1. orthorhombic Sb$_{2}$S$_{3}$ (100) deposited on cubic ZrN (100): ML-r2SCAN+rVV10 (remark: this method failed a lab check) work of separation 1.22 J/m²
2. rhombohedral AgScO$_{2}$ (01$\bar{1}$2) deposited on chalcopyrite CuAlTe$_{2}$ (110): ML-r2SCAN+rVV10 (remark: this method failed a lab check) work of separation 0.84 J/m²
3. P42/mnm MgSb2O6(100) on P4/mmm K2PdCl4(111): ML-r2SCAN+rVV10 (remark: this method failed a lab check) work of separation 0.48 J/m²
4. cubic NaF (100) deposited on rock-salt NiO (100): ML-r2SCAN+rVV10 (remark: this method failed a lab check) work of separation 0.77 J/m²
5. fluorite-type PrH$_{2}$ (111) deposited on cubic FeSi (110): ML-r2SCAN+rVV10 (remark: this method failed a lab check) work of separation 2.41 J/m²
6. tetragonal AgGaS$_{2}$ (101) deposited on orthorhombic MoO$_{3}$ (100): ML-r2SCAN+rVV10 (remark: this method failed a lab check) work of separation 0.31 J/m²
7. tetragonal ThOS (001) deposited on cubic NbO (100): ML-r2SCAN+rVV10 (remark: this method failed a lab check) work of separation 2.30 J/m²
8. P4/mmm MnIr(110) on Pm-3m BaSnO3(100): ML-r2SCAN+rVV10 (remark: this method failed a lab check) work of separation 2.45 J/m²
9. Fd-3m PrPt2(111) on P21/m ZrSe3(001): ML-r2SCAN+rVV10 (remark: this method failed a lab check) work of separation 2.25 J/m²
10. Fm-3m PbS(100) on Fm-3m LaTe(100): ML-r2SCAN+rVV10 (remark: this method failed a lab check) work of separation 0.96 J/m²
11. tetragonal MoSi$_{2}$ (110) deposited on MoSi2-type TaNi$_{2}$ (001): ML-r2SCAN+rVV10 (remark: this method failed a lab check) work of separation 4.49 J/m²
12. cubic GaSb (110) deposited on trigonal GeO$_{2}$ (10$\bar{1}$1): ML-r2SCAN+rVV10 (remark: this method failed a lab check) work of separation 1.05 J/m²
13. cubic FeSi (100) deposited on marcasite-type CuSe$_{2}$ (101): ML-r2SCAN+rVV10 (remark: this method failed a lab check) work of separation 2.08 J/m²
14. cubic ScPd$_{3}$ (110) deposited on WC-type ZrTe (10$\bar{1}$1): ML-r2SCAN+rVV10 (remark: this method failed a lab check) work of separation 3.27 J/m²
15. Pnnm FeAs2(010) on C2/m Gd3BiO3(100): ML-r2SCAN+rVV10 (remark: this method failed a lab check) work of separation 1.23 J/m²
16. trirutile ZnSb$_{2}$O$_{6}$ (100) deposited on orthorhombic Bi$_{2}$GeO$_{5}$ (100): ML-r2SCAN+rVV10 (remark: this method failed a lab check) work of separation 2.00 J/m²
17. C49 ZrSi$_{2}$ (010) deposited on tetragonal Ba$_{4}$As$_{2}$O (001): ML-r2SCAN+rVV10 (remark: this method failed a lab check) work of separation 1.25 J/m²
18. hexagonal Nd (0001) deposited on rhombohedral RbHoSe$_{2}$ (10$\bar{1}$4): ML-r2SCAN+rVV10 (remark: this method failed a lab check) work of separation 0.92 J/m²
19. tetragonal ZrO$_{2}$ (001) deposited on rock-salt KF (100), lattice match 2: ML-r2SCAN+rVV10 (remark: this method failed a lab check) work of separation 0.42 J/m²
20. hexagonal Mg (0001) deposited on monoclinic Ta$_{2}$O$_{5}$ (100): ML-r2SCAN+rVV10 (remark: this method failed a lab check) work of separation 0.96 J/m²
21. cubic KCl (100) deposited on cubic SrO (100): ML-r2SCAN+rVV10 (remark: this method failed a lab check) work of separation 0.30 J/m²
22. Fm-3m KCl(100) on Pnnm FeSe2(101): ML-r2SCAN+rVV10 (remark: this method failed a lab check) work of separation 0.27 J/m²
23. orthorhombic Sr$_{2}$PdO$_{3}$ (001) deposited on B$_{27}$-TiB (210): ML-r2SCAN+rVV10 (remark: this method failed a lab check) work of separation 1.94 J/m²
24. monoclinic Nb$_{2}$O$_{5}$ (100) deposited on trigonal Ag$_{2}$F (01$\bar{1}$1): ML-r2SCAN+rVV10 (remark: this method failed a lab check) work of separation 1.02 J/m²
25. trigonal Sc$_{2}$C (0001) deposited on rhombohedral CaPdF$_{6}$ (10$\bar{1}$1): ML-r2SCAN+rVV10 (remark: this method failed a lab check) work of separation 6.73 J/m²
26. tetragonal Sn (110) deposited on cubic GaSb (110): ML-r2SCAN+rVV10 (remark: this method failed a lab check) work of separation 0.93 J/m²
27. tetragonal Ti$_{5}$Si$_{4}$ (001) deposited on tetragonal Nb$_{5}$Se$_{4}$ (110): ML-r2SCAN+rVV10 (remark: this method failed a lab check) work of separation 2.06 J/m²
28. Fd-3m ZnGa2O4(100) on P2/c LuTaO4(11-1): ML-r2SCAN+rVV10 (remark: this method failed a lab check) work of separation 2.09 J/m²
29. B2 PrMg (100) deposited on rhombohedral As (0001): ML-r2SCAN+rVV10 (remark: this method failed a lab check) work of separation 2.41 J/m²
30. Pm-3m AuZn(110) on P63mc AlN(10-10): ML-r2SCAN+rVV10 (remark: this method failed a lab check) work of separation 1.94 J/m²
31. R-3m Bi(01-12) on I4/mmm WSi2(101): ML-r2SCAN+rVV10 (remark: this method failed a lab check) work of separation 1.33 J/m²
32. fcc Pt (111) deposited on orthorhombic perovskite NaMgF$_{3}$ (101): ML-r2SCAN+rVV10 (remark: this method failed a lab check) work of separation 0.64 J/m²